Machine-learning estimates, not calculations

[ML-HSE06] m-zirconia, defect pair of a C-on-Zr substitution and a vanadium interstitial defect (remark: shallow levels aren't counted): transition level above valence band (-3/-4) = 5.06 eV
[ML-HSE06] α-quartz SiO2, Al occupying one Si site with the Ca_Si substitutional defect as its nearest neighbour (remark: shallow levels aren't counted): transition level above valence band (-2/-3) = 4.78 eV
[ML-predicted HSE06] baddeleyite-type HfO2, Se on O's site next to Ta on Hf's site (remark: shallow levels aren't counted): ε(+3/+1) above the valence band maximum = 1.56 eV
[estimated HSE06] 2H-WSe2 (P63/mmc), complex of one Fe atom in an interstitial position and the Mg-on-W substitution at nearest-neighbour separation (remark: shallow levels aren't counted): transition level above valence band (0/-1) = 0.46 eV
[ML-predicted HSE06] diamond, platinum in place of one carbon atom beside boron at a carbon site (remark: shallow levels aren't counted): 0/-1 level, VBM-referenced = 2.81 eV
[ML-estimated HSE06] rhombohedral LaAlO3 (R-3c), nearest-neighbour pair of Cd on the Al sublattice and Mg occupying one Al site (remark: shallow levels aren't counted): -1/-2 charge-state transition energy above the VBM = 0.89 eV
[ML-estimated HSE06] cubic BN, Mo in place of one B atom next to a B vacancy (remark: shallow levels aren't counted): ε(+1/0) above the valence band maximum = 1.62 eV
[estimated HSE06] wurtzite AlN (P63mc), nearest-neighbor pair of a P atom occupying an Al site and Ca in place of one Al atom (remark: shallow levels aren't counted): (-1/-3) level measured from the valence band maximum = 5.39 eV
[surrogate HSE06] 2H-MoS2, fluorine atom occupying a sulfur site paired with manganese replacing a molybdenum atom (remark: shallow levels aren't counted): 0/-1 thermodynamic level (from VBM) = 1.15 eV
[estimated HSE06] rock-salt MgO, vacancy of O next to a vacancy of O (remark: shallow levels aren't counted): +3/+2 thermodynamic level (from VBM) = 2.14 eV
[ML-HSE06] β-SiC, Be at a site normally held by Si paired with Te at a site normally held by C at nearest-neighbour distance (remark: shallow levels aren't counted): transition level above valence band (+1/0) = 0.35 eV
[ML-predicted HSE06] romarchite (SnO), Si substituting for Sn as a nearest neighbour of one Ga atom in place of a host Sn atom (remark: shallow levels aren't counted): transition level above valence band (0/-1) = 0.28 eV
[ML-HSE06] rutile GeO2, lithium atom at an interstitial site beside an oxygen vacancy (remark: shallow levels aren't counted): transition level above valence band (+3/+1) = 2.01 eV
[ML-predicted HSE06] hafnon, HfSiO4, Br on the O site paired with Zr substituting for Si (remark: shallow levels aren't counted): +3/+2 charge-state transition energy above the VBM = 0.36 eV
[surrogate HSE06] zinc-blende ZnS, Ni interstitial as a nearest neighbour of Si at a site normally held by S (remark: shallow levels aren't counted): -1/-2 level relative to the VBM = 2.44 eV
[ML-predicted HSE06] InGaZnO4 (P2/m), Hf on Ga's site next to interstitial Be, an ordered alloy (remark: shallow levels aren't counted): transition level for +3/+1 relative to the VBM = 2.95 eV